Estimates, from a fitted model

For each compound: ML-estimated microhardness [GPa]; ML-estimated Debye temperature Θ_D [K]; ML-estimated modulus of elasticity [GPa]; ML-estimated melting point [K]; ML-estimated bulk modulus B [gigapascals]
P6_3mc Co7B3 = 11 543 274 1500 250
Ti9Si7Sn4 = 8 485 205 1700 129
Nd0.8La0.2 = 0.51 155 41.8 1200 31.8
P2_1/c La5BrO10 = 6.0 365 127 2000 116
Mn2.15Ir5O1.4B0.6 = 7.4 292 256 1800 263
BeNdCuS3 = 3.8 343 99 1400 74
Zr3SnGe = 7.0 336 179 2300 116
ScCo3Si = 10 466 215 1600 159